# Learned estimates of DFT results for real and hypothetical materials

We ran ML-r2SCAN+rVV10 on CuPd(110) on top of MgF2(110) and found that its spacing is 2.13 Å.
We ran ML-r2SCAN meta-GGA on NbVZnRh3 (P-6m2) and found that its mean field temperature is 231 K.